Bi$_{4}$Br$_{2}$O$_{7}$Pm$_{2}$S [C2/m, No. 12] by ML-r²SCAN+rVV10 => m$_{h}$* 1.4 m₀
CuK$_{4}$O$_{3}$ [Cc, No. 9] by ML-DFT-r2SCAN => static ε$_{r}$ 9
Ru (ruthenium) [P6$_{3}$/mmc, No. 194], dilute Ga solute by ML-DFT-r2SCAN => heat of solution ΔH$_{sol}$ from the pure element -0.1 eV
DyNaO$_{6}$Ti$_{2}$ [Pmn2$_{1}$, No. 31], (120) face by ML-DFT-r2SCAN => γ$_{surf}$ 1.2 J/m^2
Cu$_{2}$SnZr$_{2}$ [P4/mbm, No. 127] by ML-DFT-r2SCAN => enthalpy of formation -0.4 eV atom⁻¹
TaV5Al2 [I4/mmm] by ML-DFT-r2SCAN => shear modulus G 84 GPa
N impurity in Co at T = 600 K by ML-DFT-r2SCAN => Gibbs free energy of grain boundary segregation -0.6 eV
Al$_{9}$Ca$_{7}$Cu$_{15}$Y [P$\bar{3}$m1, No. 164] by ML-DFT-r2SCAN => shear modulus G 34 GPa
La$_{2}$Sn [Pnma, No. 62] by ML-DFT-r2SCAN => estimated E$_{g}$ 0.0 eV
Ni(001) coating on MoC(10$\bar{1}$0) (tungsten carbide type) by ML-r²SCAN+rVV10 (remark: this method failed a lab check) => W$_{sep}$ 5.2 J/m^2
In [I4/mmm], dilute Ge solute by ML-DFT-r2SCAN => heat of solution ΔH$_{sol}$ from the pure element 0.7 eV
ZnCdIn2Ga2S8 [P-4], at 300 K by ML-DFT-r2SCAN => κ$_{lat}$ without phonon-isotope scattering 6 W/m-K
Sr$_{2}$H$_{14}$C$_{6}$O$_{5}$ [P2$_{1}$, No. 4] by an ML model of an optimally tuned hybrid with spin-orbit coupling => estimated E$_{g}$ 8.7 eV
Ti$_{3}$Sb on a ZnO(10$\bar{1}$0) substrate by ML-DFT-r2SCAN => areal energy density of the interface -3.3 J/m^2
Fe$_{6}$Ir$_{4}$LuSi$_{2}$ [Immm, No. 71] by ML-DFT-r2SCAN => enthalpy of formation -0.4 eV atom⁻¹
a-Zr$_{69}$B$_{6}$N$_{6}$H$_{19}$ (mass density 2.153 g cm⁻³) by ML-r²SCAN+rVV10 (remark: a learned potential made the glass) => Young's modulus (Y) 94 GPa
a-Si$_{0.91}$Ta$_{0.09}$O$_{0.54}$N$_{1.003}$ by ML-r²SCAN+rVV10 (remark: a learned potential made the glass) => per-atom formation energy -1.7 eV atom⁻¹
Ca$_{2}$Ge$_{12}$Mg$_{3}$Pt$_{4}$Y [Im$\bar{3}$, No. 204] by ML-DFT-r2SCAN => bulk modulus 91 GPa
CuPd(110) coating on SrO(110) (rock salt type) by ML-r²SCAN+rVV10 with HSE06 band edges => n-type SBH 2.2 eV
CaCu$_{16}$Mg$_{32}$Sr$_{7}$ [P6$_{3}$/mmc, No. 194] by ML-DFT-r2SCAN => shear modulus G 22 GPa
CdGe$_{2}$MgP$_{4}$ [I$\bar{4}$, No. 82] by ML-r²SCANh (remark: without LO-TO splitting) => top zone-centre optical mode 400 cm⁻¹
Ge$_{2}$SnSr$_{2}$ [P4/mbm, No. 127], germanium interstitial migration, path: the easiest by ML-r²SCAN on a learned potential's paths => diffusion energy barrier 0.3 eV
LiTa$_{3}$O$_{8}$(110) [C2/c]/BaSiN$_{2}$(010) [Cmce] by ML-r²SCAN+rVV10 (remark: this method failed a lab check) => W$_{sep}$ 0.6 J/m^2
CaAg2Sn2F17 [P-1], (100) surface by ML-r²SCAN+D4 => γ$_{surf}$ 0.2 J/m^2